Approximate values: calculated results with some random noise added.

At the approximate r²SCAN level, the (2−/3−) charge transition level above the VBM for the (V_Ca–V_Ca) defect complex in fluorite CaF₂ (remark: the host may rearrange around v_Ca–v_Ca(-2); v_Ca–v_Ca(-3) may not be converged) is about 1.63 eV.
Property: work of adhesion W_adh for rigid separation; system: ML ZrS₃ supported on Ru (0001) (remark: the sheet didn't stay whole); approximate r2SCAN+rVV10 value: 2.7 J m-2.
At the approximate r2SCAN+rVV10 with HSE06 band edges level, the n-type Schottky barrier height for Cmcm ZrSi2(010) on R-3m MgCN2(01-12) (remark: this method failed a lab check: a barrier's change between two metals on one substrate) is about 1.2 eV.
The value we adopt for the approximate PBE0 (+/0) charge transition level above the VBM of the (Na_Mg–Ti_Mg) defect complex in MgO is 3.98 eV.
The value we adopt for the approximate dielectric-dependent hybrid + SOC Ec(β-Ga₂O₃) - Ec(β-Al₀.₇₅In₀.₂₅GaO₃) of β-Al0.75In0.25GaO3/β-Ga2O3 on β-Al0.75In0.25GaO3(010) is about -0.14 eV.
At the approximate HSE06 level, the E_bind for neutral pair from neutral constituents (positive = bound) for As on Si's site next to interstitial C in 4H-SiC (P63mc) is about 1.4 eV.
The value we adopt for the approximate r2SCAN+rVV10 with HSE06 band edges Ev(MoS₂) - Ev(PtS₂) of the 2D heterostructure PtS₂/MoS₂ (remark: this method failed a lab check: barrier for holes) is 0.91 eV.
We report the approximate HSE06 E_seg (relative to bulk Al₀.₂₅Ga₀.₇₅N) for Se_N at the Al₀.₂₅Ga₀.₇₅N/GaN(0001) interface (areal density 2.85 × 10¹⁴ cm⁻²) as about -0.2 eV.
Approximate r2SCAN (VASP, relaxed, k points: 4, spin orbit: False) puts the change in electron Schottky barrier height for the antimony impurity occupying germanium site 1 in plane 4, surrounded by 4 Ge, at an amorphous Ti₀.₅₀Ge₀.₅₀ contact on germanium (sample 1) at -0.5 eV.
Here the E_seg (relative to bulk GaN) for Sb_N at the AlN/GaN(0001) interface (areal density 2.85 × 10¹⁴ cm⁻²) is given by approximate HSE06 as 0.0 eV.
If approximate HSE06 is used for Sn on Si's site next to interstitial Co in diamond cubic Si (Fd-3m) (remark: at or just beyond a band edge in HSE06), the resulting donor ionization energy (+/0) is -0.01 eV.
